Machine-learning estimates, not calculations

{"compound": "Pd3Te2(110) deposited on LaH2(111)", "method": "ML-r2SCAN+rVV10", "W_sep [J/m^2]": 2.15}
{"compound": "HfSe3(001) deposited on RbI(110)", "method": "ML-r2SCAN+rVV10", "W_sep [J/m^2]": 0.25}
{"compound": "CuAl2(101) deposited on HfC(100)", "method": "ML-r2SCAN+rVV10", "W_sep [J/m^2]": 2.44}
{"compound": "AcH2(110) deposited on LaSF(101)", "method": "ML-r2SCAN+rVV10", "remark": "this method failed a lab check: work of separation", "W_sep [J/m^2]": 1.09}
{"compound": "YF3(010) deposited on cubic ZnS(110)", "method": "ML-r2SCAN+rVV10", "W_sep [J/m^2]": 0.28}
{"compound": "WC(10-10) deposited on TiO(201)", "method": "ML-r2SCAN+rVV10", "W_sep [J/m^2]": 4.22}
{"compound": "CaAg(010) deposited on Na2PtO2(010)", "method": "ML-r2SCAN+rVV10", "remark": "this method failed a lab check: work of separation", "W_sep [J/m^2]": 1.13}
{"compound": "LaPd3(110) deposited on PdHg(110)", "method": "ML-r2SCAN+rVV10", "W_sep [J/m^2]": 2.45}